Estimates for ideal, clean interfaces

Fd-3m SrPd2(111) on I4/mcm TiSb2(112) / surrogate r²SCAN+rVV10 / interface separation energy: 2.34 J/m^2
IrO₂ (110) on top of PtSb (10-11) / surrogate r²SCAN+rVV10 / interface separation energy: 1.9 J/m^2
Tb (0001) on top of Zr₂N₂S (0001) / surrogate r²SCAN+rVV10 (remark: this method failed a lab check: work of separation) / interface separation energy: 3.15 J/m^2
VH₂ (110) on top of Ba₂BiSbO₆ (11-20) / surrogate r²SCAN+rVV10 (remark: this method failed a lab check: work of separation) / interface separation energy: 2.07 J/m^2
MgTiO₃ (01-12) on top of NdAlO₃ (10-14) / surrogate r²SCAN+rVV10 / interface separation energy: 1.63 J/m^2
ZnSnP₂ (100) on top of Ag₂ZnSnS₄ (001) / surrogate r²SCAN+rVV10 / interface separation energy: 0.53 J/m^2
SmRh (100) on top of YB₆ (110) / surrogate r²SCAN+rVV10 / interface separation energy: 4.06 J/m^2
V₃B₄ (110) on top of Ti₈Se₃ (20-1) / surrogate r²SCAN+rVV10 / interface separation energy: 4.51 J/m^2
FePt (100) on top of Hf₂Te (001) / surrogate r²SCAN+rVV10 / interface separation energy: 2.6 J/m^2
SrSb₂O₆ (10-11) on top of InSe (0001) (P6₃/mmc) / surrogate r²SCAN+rVV10 / interface separation energy: 0.32 J/m^2
NbP (001) on top of Ba₂ZnAs₂ (010) / surrogate r²SCAN+rVV10 (remark: this method failed a lab check: work of separation) / interface separation energy: 1.64 J/m^2
cubic TaN (100) on top of MgSe₂ (110) / surrogate r²SCAN+rVV10 (remark: this method failed a lab check: work of separation) / interface separation energy: 1.65 J/m^2